Crystal; Symmetry; Method; Result
tetragonal InGaCu2P2Au3; P4/mmm; ML-r²SCAN; intraband plasma frequency 5.1 eV
tetragonal HgCuOS; P4/nmm; ML-r2SCAN, from the Fermi surface; average Drude plasma frequency 2.8 eV
cubic Mg2AlIn2CuRu2; F-43m; ML-r²SCAN; intraband plasma frequency 5.4 eV
orthorhombic LaCuGa2; Cmmm; ML-r²SCAN; intraband plasma frequency 4.6 eV
monoclinic ZrAg6Mg; C2/m; ML-r²SCAN; intraband plasma frequency 3.9 eV
Zr3Pd4P4; Pm; ML-r²SCAN; intraband plasma frequency 1.0 eV
tetragonal Ag4ScTe4; I-42m; ML-r²SCAN; intraband plasma frequency 2.1 eV
Ba8GaSe4; I4/m; ML-r²SCAN; intraband plasma frequency 1.2 eV
tetragonal AlIn24Ga2Ag9; P422; ML-r²SCAN; intraband plasma frequency 5.5 eV
tetragonal ZnSb4Pd16Au; I4/m; ML-r²SCAN; intraband plasma frequency 3.8 eV
monoclinic CdGa2O2; P21/c; ML-r²SCAN; intraband plasma frequency 3.1 eV
tetragonal ReAl2; I4/mmm; ML-r²SCAN; intraband plasma frequency 4.8 eV
rhombohedral Y2NIn; R-3m; ML-r²SCAN; intraband plasma frequency 4.1 eV
orthorhombic CeRhGe; Pnma; ML-r²SCAN; intraband plasma frequency 1.8 eV
orthorhombic MgPd8Ga2; Pnnm; ML-r²SCAN; intraband plasma frequency 4.0 eV
rhombohedral SrCo2Si; R-3m; ML-r²SCAN; intraband plasma frequency 4.3 eV
cubic PdCuZnGa; F-43m; ML-r²SCAN; intraband plasma frequency 8.7 eV
monoclinic FeCoPd10; C2/m; ML-r²SCAN; intraband plasma frequency 5.0 eV
monoclinic InNb2O6; C2/m; ML-r2SCAN, from the Fermi surface; average Drude plasma frequency 1.7 eV
tetragonal Pd9Mn2Sb; P4/mmm; ML-r²SCAN; intraband plasma frequency 3.7 eV
monoclinic Cu4Si3P; Pm; ML-r²SCAN; intraband plasma frequency 4.9 eV
orthorhombic Nb6VRu5; Cmmm; ML-r²SCAN; intraband plasma frequency 3.7 eV
tetragonal NbNi5Al2; I4/mmm; ML-r²SCAN; intraband plasma frequency 3.1 eV
hexagonal Sm2Ga17; P63/mmc; ML-r²SCAN; intraband plasma frequency 4.8 eV